Surrogate-model predictions

[estimated r2SCAN+rVV10] ZrSi₂(001) [Cmcm] on a PbF₂(111) [Fm-3m] substrate (remark: this method failed a lab check: work of separation): W_sep = 1.18 J m-2
[estimated r2SCAN+rVV10] InP(110) [F-43m] on a NaTmS₂(10-14) [R-3m] substrate: W_sep = 0.56 J m-2
[estimated r2SCAN+rVV10] TiSb₂(101) [I4/mcm] on a PtSe₂(0001) [P-3m1] substrate: W_sep = 0.65 J m-2
[estimated r2SCAN+rVV10] R-3m Ti5Al2C3(0001) on P63/mmc InSe(0001) (remark: this method failed a lab check: work of separation): W_sep = 2.37 J m-2
[estimated r2SCAN+rVV10] Bi(0001) [R-3m] on an AgBr(100) [Fm-3m] substrate (remark: this method failed a lab check: work of separation): W_sep = 0.51 J m-2
[estimated r2SCAN+rVV10] TaSb₂(001) [C2/m] on a BaI₂(001) [Pnma] substrate (remark: this method failed a lab check: work of separation): W_sep = 0.81 J m-2
[estimated r2SCAN+rVV10] Pd(111) [Fm-3m] on a Co₂B(211) [I4/mcm] substrate: W_sep = 4.47 J m-2
[estimated r2SCAN+rVV10] Sr₃V₂O₈(01-12) [R-3m] on a CaTiO₃(100) [Pnma] substrate: W_sep = 1.23 J m-2
[estimated r2SCAN+rVV10] P6222 TaGe2(10-11) on P4/mmm Ca3BN3(110) (remark: this method failed a lab check: work of separation): W_sep = 1.68 J m-2
[estimated r2SCAN+rVV10] LaRh₂(111) [Fd-3m] on a ThNi₂(0001) [P6/mmm] substrate: W_sep = 3.2 J m-2
[estimated r2SCAN+rVV10] Pb(001) on SnO2(101) (rutile structure) (remark: this method failed a lab check: a work of adhesion's change between two substrates): W_sep = 1.02 J m-2
[estimated r2SCAN+rVV10] ThTe(110) [Pm-3m] on a Zr₅Si₃(10-10) [P6₃/mcm] substrate: W_sep = 2.63 J m-2